Compound & Symmetry & Method & Result \\
\hline
HfOTe & P213 & ML-DFT-HSE06 & electronic permittivity 9.3 \\
CdLa2In2S7 & Cmcm & ML-DFT-r2SCAN & electronic permittivity 7.33 \\
K4Bi2O5 & I212121 & ML-DFT-r2SCAN & electronic permittivity 3.30 \\
Cu5FeS4 & R3m & ML-DFT-r2SCAN & electronic permittivity by r2SCAN 13.2 \\
CoF4 & R-3m & ML-r2SCAN+U and HSE06 & electronic permittivity 3.00 \\
Ra2SnPb15S18 & Amm2 & ML-HSE06, on the structure from r2SCAN+rVV10 & electronic permittivity in HSE06 10.2 \\
SrSnTe2 & C2/c & ML-HSE06, on the structure from r2SCAN+rVV10 & electronic permittivity in HSE06 10.7 \\
C5H8LiNO4 & P1 & ML-r2SCAN and r2SCAN+rVV10 & electronic permittivity 2.46 \\
CaGeSe2 & Pmn21 & ML-DFT-r2SCAN & electronic permittivity by r2SCAN 11.2 \\
Na10SnBi2O10 & P1 & ML-DFT-r2SCAN & electronic permittivity by r2SCAN 3.28 \\
CaBe4CdSb4 & Cc & ML-DFT-r2SCAN & electronic permittivity 13.1 \\
SrW2O7 & P21/c & ML-DFT-r2SCAN & electronic permittivity by r2SCAN 4.11 \\
HgAu2SnTeS3 & Cm & ML-DFT-r2SCAN & electronic permittivity by r2SCAN 9.9 \\
Sr7ZnSi2P8 & I4/mmm & ML-r2SCAN and r2SCAN+rVV10 & electronic permittivity 7.79 \\
YLaV2O8 & I-4m2 & ML-DFT-r2SCAN & electronic permittivity 3.95 \\
ordered Sr0.75Ca0.25Te & Cmmm & ML-DFT-HSE06 & electronic permittivity 5.41 \\
Cu2MgSiSe2S2 & C2 & ML-r2SCANh & electronic permittivity 6.02 \\
RaSiF6 & F-43m & ML-DFT-r2SCAN & electronic permittivity by r2SCAN 2.01 \\
Na6Ti2MnPdO11 & P-421m & ML-HSE06, on the structure from r2SCAN+U & electronic permittivity 4.20 \\
Na6Si4Ge2O15 & P-1 & ML-DFT-HSE06 & electronic permittivity 2.39 \\
KLaPdO3 & C2/m & ML-DFT-r2SCAN & electronic permittivity 5.03 \\
BiOBr & Pmmn & ML-DFT-HSE06 & electronic permittivity 5.32 \\
LuInFe2O6 & Pmc21 & ML-HSE06, on the structure from r2SCAN & electronic permittivity in HSE06 5.10 \\
K3InF6 & P42/mcm & ML-DFT-r2SCAN & electronic permittivity by r2SCAN 1.92 \\
Pb2FeMoO6 & C2/m & ML-r2SCAN+U and HSE06 & electronic permittivity 7.35 \\
Cd2CaS3 & P-3m1 & ML-DFT-HSE06 & electronic permittivity 6.08 \\
V7Sn21WSeO40 & C2/m & ML-DFT-r2SCAN & electronic permittivity 6.43 \\
RbSrGaTeSe5 & P-1 & ML-DFT-r2SCAN & electronic permittivity 6.24 \\
ZnCoLuTe4 & Imma & ML-DFT-r2SCAN & electronic permittivity by r2SCAN 13.7 \\
Mg4ZrV8O20 & C2/c & ML-DFT-HSE06 & electronic permittivity 4.72 \\
K2Co(SO3)2 & P321 & ML-DFT-HSE06 & electronic permittivity 2.60 \\
ordered Hf0.5Zr0.5GeO4 & I-4m2 & ML-DFT-HSE06 & electronic permittivity 3.80 \\